Calculated results with some random noise added

formula & space group & case & theory & remark & result \\
\hline
zinc-blende cadmium(II) telluride & F$\bar{4}$3m, #216 & complex of Cl substituting for Te and As substituting for Te (ClTe–AsTe) & approximate HSE06 & - & binding energy (positive if they attract) (between neutral defects) 1.41 eV \\
ordered Hf$_{0.5}$Zr$_{0.5}$O$_2$ & Pc, #7 & oxygen divacancy (VO–VO), ordered alloy & approximate HSE06 & - & binding energy (positive if they attract) (Fermi level at mid-gap) 0.22 eV \\
α-quartz SiO2 & P3221 & S on O's site next to interstitial F & approximate HSE06 & F_i can rearrange into a lower defect & binding energy (positive if they attract) (Fermi level at mid-gap) 0.94 eV \\
4H-carborundum & - & complex of a C self-interstitial and P substituting for Si ($\mathrm{C_{i}}$–$\mathrm{P_{Si}}$) & approximate HSE06 & - & binding energy (positive if they attract) (P_Si(+1) + C_i(+2) → P_Si–C_i(+3)) -1.63 eV \\
rutile SnO2 & P42/mnm & vacancy of O next to a vacancy of Sn & approximate HSE06 & v_O–v_Sn can rearrange into a lower defect; v_Sn(-4) may not be converged; v_Sn can rearrange into a lower defect & binding energy (positive if they attract) (Fermi level at the conduction band's bottom) 4.08 eV \\
monoclinic zirconium oxide & P2$_1$/c, #14 & complex of F substituting for O and C substituting for O (FO–CO) & approximate HSE06 & C_O–F_O(+7) may not be converged; C_O(+6) may not be converged & binding energy (positive if they attract) (C_O(+6) + F_O(+1) → C_O–F_O(+7)) -0.71 eV \\
alpha-Al2O3 & R-3c & Y on Al's site next to interstitial O & approximate HSE06 & - & binding energy (positive if they attract) (Fermi level at mid-gap) 0.24 eV \\
monoclinic hafnium dioxide & P2$_1$/c, #14 & complex of the Li interstitial and Sc substituting for Hf ($\mathrm{Li_{i}}$–$\mathrm{Sc_{Hf}}$) & approximate HSE06 & - & binding energy (positive if they attract) (between neutral defects) 5.42 eV \\
cubic scandium(III) oxide & - & complex of Mg substituting for Sc and F substituting for O (MgSc–FO) & approximate HSE06 & the host may rearrange around Mg_Sc(+1) & binding energy (positive if they attract) (Fermi level at the host's own trapped hole's level) -0.01 eV \\
α-quartz GeO2 & P3121 & P on Ge's site next to Si on Ge's site & approximate HSE06 & - & binding energy (positive if they attract) (P_Ge(+1) + Si_Ge(0) → P_Ge–Si_Ge(+1)) -0.44 eV \\
alpha-gallium(III) nitride & - & complex of S substituting for N and S substituting for N (SN–SN) & approximate HSE06 & - & binding energy (positive if they attract) (S_N(+1) + S_N(+1) → S_N–S_N(+2)) -0.46 eV \\
diamond cubic elemental silicon & Fd$\bar{3}$m, #227 & complex of a substitutional Te impurity and a substitutional Bi impurity (TeSi–BiSi) & approximate HSE06 & - & binding energy (positive if they attract) (Fermi level at mid-gap) 0.23 eV \\